InTa7O19 (space group P-6c2) by ML-r²SCAN => single-crystal elastic constant C12 190 GPa